glassy Ge55Si14Se20S11; ML-r2SCAN+D3 (remark: a learned potential made the glass); estimated E_gap (excl. tail states) 1.4 eV
glassy Ge37Sb9Se54; ML-HSE06 (remark: a learned potential made the glass); estimated E_gap (excl. tail states) 1.9 eV
glassy La0.59Si0.31Y0.1O0.989N0.444; ML-r2SCAN (remark: a learned potential made the glass); estimated energy gap including band tails 2.9 eV
glassy 56.9Al2O3·21.1SiO2·16.3MgO·5.7Sc2O3; ML-HSE06 (remark: a learned potential made the glass); estimated energy gap including band tails 5.3 eV
amorphous Si67Mg33 oxide; ML-r2SCAN (remark: a learned potential made the glass); estimated energy gap including band tails 4.4 eV
glassy 88.9SiO2·6.1Y2O3·5Sc2O3; ML-HSE06 (remark: a learned potential made the glass); estimated energy gap including band tails 5.9 eV
amorphous As22Te65S13; ML-r2SCAN+D3 (remark: a learned potential made the glass); estimated E_gap (excl. tail states) 1.0 eV
amorphous Y51Sb49 oxide; ML-r2SCAN (remark: a learned potential made the glass); estimated energy gap including band tails 3.2 eV
amorphous As33Si14Ga11Te39Ge3; ML-HSE06 (remark: a learned potential made the glass); estimated E_gap (excl. tail states) 1.6 eV
glassy 71.7TiO2·15.6Al2O3·12.7GeO2; ML-r2SCAN (remark: a learned potential made the glass); estimated energy gap including band tails 2.9 eV
glassy Ga8Sb17Se75; ML-r2SCAN+D3 (remark: a learned potential made the glass); estimated E_gap (excl. tail states) 1.1 eV
glassy 27.4Al2O3·30.6SiO2·24.2TiO2·17.8SrO; ML-HSE06 (remark: a learned potential made the glass); estimated energy gap including band tails 4.7 eV
glassy Si0.53Ti0.26La0.21O1.153N0.494; ML-r2SCAN (remark: a learned potential made the glass); estimated energy gap including band tails 2.3 eV
glassy Si0.65Al0.35O1.327N0.332; ML-HSE06 (remark: a learned potential made the glass); estimated energy gap including band tails 4.8 eV
amorphous Al47As27Ti26 oxynitride with 34% N; ML-HSE06 (remark: a learned potential made the glass); estimated energy gap including band tails 3.1 eV
amorphous Ge41Ga29Se30; ML-r2SCAN+D3 (remark: a learned potential made the glass); estimated E_gap (excl. tail states) 1.5 eV
glassy Ge17As33Te19Se31; ML-HSE06 (remark: a learned potential made the glass); estimated E_gap (excl. tail states) 1.7 eV
glassy 62.2TiO2·22La2O3·15.9SiO2; ML-HSE06 (remark: a learned potential made the glass); estimated energy gap including band tails 4.5 eV
glassy Si0.9Ta0.1O1.416N0.423; ML-HSE06 (remark: a learned potential made the glass); estimated energy gap including band tails 3.7 eV
glassy Si0.69Ta0.31O1.514N0.427; ML-r2SCAN (remark: a learned potential made the glass); estimated energy gap including band tails 2.6 eV
amorphous Al45Si31Sr24 oxide; ML-r2SCAN (remark: a learned potential made the glass); estimated energy gap including band tails 4.3 eV
glassy Al0.82Sr0.18O1.133N0.184; ML-r2SCAN (remark: a learned potential made the glass); estimated energy gap including band tails 3.2 eV
glassy 89Al2O3·11Sc2O3; ML-HSE06 (remark: a learned potential made the glass); estimated energy gap including band tails 5.3 eV
glassy 33.8Sc2O3·45.6MgO·13.2Ta2O5·7.4SiO2; ML-r2SCAN (remark: a learned potential made the glass); estimated energy gap including band tails 4.0 eV